# Approximate values from a learned model for real and hypothetical materials

InGaP (In content 25%)/Al0.0625Ga0.9375As0.75P0.25 heterostructure (substrate: GaAs0.875P0.125(110))
functional: ML-HSE06 + SOC
remark: this method failed a lab check
conduction band lineup (Al0.0625Ga0.9375As0.75P0.25 measured from In0.25Ga0.75P): -0.1 eV

InAlP (In content 62.5%)/GaAsP (P content 31.25%) heterostructure (substrate: InAs0.0625P0.9375(110))
functional: ML-HSE06 + SOC
remark: this method failed a lab check
conduction band lineup (GaAs0.6875P0.3125 measured from In0.625Al0.375P): -0.5 eV

GeSn (Sn content 12.5%)/V0.3125Ge0.6875 heterostructure (substrate: Ge(001))
functional: ML-HSE06 + SOC
remark: this method failed a lab check
conduction band lineup (V0.3125Ge0.6875 measured from Ge0.875Sn0.125): 0.1 eV

InGaP (In content 25%)/AlAs heterostructure (substrate: Si(001))
functional: ML-HSE06 + SOC
remark: this method failed a lab check
conduction band lineup (AlAs measured from In0.25Ga0.75P): -0.3 eV

AlGaAs (Al content 68.75%)/GaAsSb (Sb content 68.75%) heterostructure (substrate: ZnTe(001))
functional: ML-HSE06 + SOC
remark: this method failed a lab check
conduction band lineup (GaAs0.3125Sb0.6875 measured from Al0.6875Ga0.3125As): -0.2 eV

Zn0.75Mg0.25Te/Al0.375Ga0.625As0.4375Sb0.5625 on InP(001)
functional: ML-HSE06 + SOC
remark: this method failed a lab check
conduction band lineup (Al0.375Ga0.625As0.4375Sb0.5625 measured from Zn0.75Mg0.25Te): -0.4 eV

InGaAs (In content 50%)/HgCdS (Hg content 62.5%) heterostructure (substrate: Zn0.0625Mg0.9375Se(001))
functional: ML-HSE06 + SOC
remark: this method failed a lab check
conduction band lineup (Hg0.625Cd0.375S measured from In0.5Ga0.5As): -0.5 eV

GaAsSb (Sb content 43.75%)/GaAs heterostructure (substrate: InP(001))
functional: ML-HSE06 + SOC
remark: this method failed a lab check
conduction band lineup (GaAs measured from GaAs0.5625Sb0.4375): -0.2 eV

InGaAs (In content 87.5%)/In0.6875Ga0.3125As0.6875Sb0.3125 heterostructure (substrate: GaSb(110))
functional: ML-HSE06 + SOC
remark: this method failed a lab check
conduction band lineup (In0.6875Ga0.3125As0.6875Sb0.3125 measured from In0.875Ga0.125As): 0.2 eV

ZnO/Mg0.25Cd0.125Zn0.625O heterostructure (substrate: Mg0.1875Zn0.8125O(0001))
functional: ML-HSE06 + SOC
remark: this method failed a lab check
conduction band lineup (Mg0.25Cd0.125Zn0.625O measured from ZnO): 0.0 eV

GaAsSb (Sb content 12.5%)/Al0.3125Ga0.6875As0.9375Sb0.0625 heterostructure (substrate: GaAs(001))
functional: ML-HSE06 + SOC
remark: this method failed a lab check
conduction band lineup (Al0.3125Ga0.6875As0.9375Sb0.0625 measured from GaAs0.875Sb0.125): 0.3 eV

SiGe (Ge content 87.5%)/SiGe (Ge content 34.375%) heterostructure (substrate: Si0.5Ge0.5(001))
functional: ML-HSE06 + SOC
remark: this method failed a lab check
conduction band lineup (Si0.65625Ge0.34375 measured from Si0.125Ge0.875): -0.4 eV

In0.5625Al0.1875Ga0.25As0.625P0.375/AlAsSb (Sb content 56.25%) heterostructure (substrate: InP(001))
functional: ML-HSE06 + SOC
remark: this method failed a lab check
conduction band lineup (AlAs0.4375Sb0.5625 measured from In0.5625Al0.1875Ga0.25As0.625P0.375): 0.6 eV

MgS0.9375Se0.0625/Al0.25Ga0.75P on InP(110)
functional: ML-HSE06 + SOC
remark: this method failed a lab check
conduction band lineup (Al0.25Ga0.75P measured from MgS0.9375Se0.0625): -0.6 eV

InAs/InAs0.625P0.375 on GaSb(001)
functional: ML-HSE06 + SOC
remark: this method failed a lab check
conduction band lineup (InAs0.625P0.375 measured from InAs): 0.2 eV

InGaP (In content 50%)/InAlAs (In content 50%) heterostructure (substrate: GaSb(001))
functional: ML-HSE06 + SOC
remark: this method failed a lab check
conduction band lineup (In0.5Al0.5As measured from In0.5Ga0.5P): 0.1 eV

In0.125Al0.375Ga0.5N/InAlN (In content 37.5%) heterostructure (substrate: GaN(0001))
functional: ML-HSE06 + SOC
remark: this method failed a lab check
conduction band lineup (In0.375Al0.625N measured from In0.125Al0.375Ga0.5N): -0.4 eV

InGaP (In content 25%)/In0.0625Al0.25Ga0.6875P heterostructure (substrate: GaAs(110))
functional: ML-HSE06 + SOC
remark: this method failed a lab check
conduction band lineup (In0.0625Al0.25Ga0.6875P measured from In0.25Ga0.75P): 0.0 eV

In0.1875Al0.125Ga0.6875As/GaAsP (P content 31.25%) heterostructure (substrate: GaAs(001))
functional: ML-HSE06 + SOC
remark: this method failed a lab check
conduction band lineup (GaAs0.6875P0.3125 measured from In0.1875Al0.125Ga0.6875As): 0.2 eV

InGaAs (In content 31.25%)/InAlAs (In content 75%) heterostructure (substrate: InP(001))
functional: ML-HSE06 + SOC
remark: this method failed a lab check
conduction band lineup (In0.75Al0.25As measured from In0.3125Ga0.6875As): 0.2 eV

InAlN (In content 6.25%)/InGaN (In content 6.25%) heterostructure (substrate: GaN(10−10))
functional: ML-HSE06 + SOC
remark: this method failed a lab check
conduction band lineup (In0.0625Ga0.9375N measured from In0.0625Al0.9375N): -1.0 eV

AlP/Al0.6875Ga0.3125As0.875P0.125 heterostructure (substrate: Si0.5Ge0.5(001))
functional: ML-HSE06 + SOC
remark: this method failed a lab check
conduction band lineup (Al0.6875Ga0.3125As0.875P0.125 measured from AlP): 0.5 eV

GaSb/In0.25Al0.25Ga0.5As heterostructure (substrate: GaSb(001))
functional: ML-HSE06 + SOC
remark: this method failed a lab check
conduction band lineup (In0.25Al0.25Ga0.5As measured from GaSb): -0.5 eV

In0.9375Al0.0625As0.25P0.75/InAsP (P content 75%) heterostructure (substrate: In0.625Al0.375As(001))
functional: ML-HSE06 + SOC
remark: this method failed a lab check
conduction band lineup (InAs0.25P0.75 measured from In0.9375Al0.0625As0.25P0.75): -0.1 eV